Surrogate-model predictions

We ran ML-predicted HSE06 on the Se_O-Fe_i complex in baddeleyite-type HfO2 (remark: shallow levels aren't counted) and found that its transition level for +5/+3 relative to the VBM is 1.17 eV.
We ran estimated HSE06 on an extra O atom between lattice sites as a nearest neighbour of Mn occupying one In site in InGaZnO4 [P2/m] (an ordered alloy) and found that its Fermi-level-dependent binding energy at mid-gap is 0.44 eV.
When the Fe-on-Al substitution immediately neighbouring a vacancy left by a missing Al atom in α-Al2O3 [R-3c] is calculated with ML-HSE06, the binding energy (positive if they attract) (Fe_Al(-1) + v_Al(-3) → Fe_Al–v_Al(-4)) is -0.97 eV.
When a complex of a Bi_Si substitution and Sc substituting for Si in 4H-SiC is calculated with ML-predicted HSE06, the complex binding energy for total charge -2 is -0.28 eV.
We ran ML-estimated HSE06 on a missing Sn atom beside a Mg atom occupying a Sn site in rutile SnO2 and found that its binding energy (positive if they attract) (between neutral defects) is 2.12 eV.
When the Sn_Ca-V_Ca pair in the 0 charge state in fluorite CaF2 is calculated with surrogate r2SCAN, the migration barrier is 2.4 eV.
We ran ML-HSE06 on Li at an interstitial site adjacent to Cl at a site normally held by As in CuAu-I ordered InGaAs2 (an ordered alloy) and found that its E_B (neutral) is 0.22 eV.
We ran estimated HSE06 on the 1NN complex of S on the N sublattice with the Zn-on-B substitution in bulk hexagonal BN (remark: shallow levels aren't counted) and found that its ε(+1/0) − E_V is 0.74 eV.
When a complex of Si on the As site and a Ta_Ga substitution in zinc-blende GaAs is calculated with ML-predicted HSE06, the binding energy (positive if they attract) (Fermi level at the valence band's top) is 0.81 eV.
When mobile interstitial S carrying total charge 0 in garnet Y3Al5O12 is calculated with surrogate r2SCAN, the migration enthalpy is 0.85 eV.
When an extra Na atom between lattice sites in the first coordination shell of the Na_i defect in α-Ge is calculated with ML-predicted HSE06, the binding energy for E_F pinned at the valence band's top is -0.23 eV.
When Be on the Al site paired with C on the Al site in wurtzite AlN [P63mc] is calculated with estimated HSE06, the energy lowering upon pairing, Be_Al(-1) + C_Al(+1) → Be_Al–C_Al(0) is 0.83 eV.